Estimates, from a fitted model

For each compound: ML-estimated fundamental band gap [eV]; ML-estimated melting point [K]
Cs2Zn3Se4 (Ibam, orthorhombic): 3.20 1288
YLaFe2O6: 2.05 1947
NdBiS3: 1.04 1410
TePOs (P21/c, monoclinic): 0.88 1649
Ga1.62Sb0.38Se0.3: 0.72 666
Al2Hg5Te8: 0.87 969
Si2Hg3Ag2S8: 2.34 1015
Cu3NbS1.62Se2.38: 2.21 1326
Sr3Ga2As4: 1.14 1485
GaHfAgO4: 3.21 1564
K2ZnHgTeSe2: 1.92 1014
Ge0.42Sn0.58O2: 3.94 1783
Cr0.5Ni0.5PS4: 1.22 968
LaSrTeP: 1.63 1927
AlIn0.08Fe0.92O3: 2.39 1770
PbSe0.25S0.75O3: 3.77 1021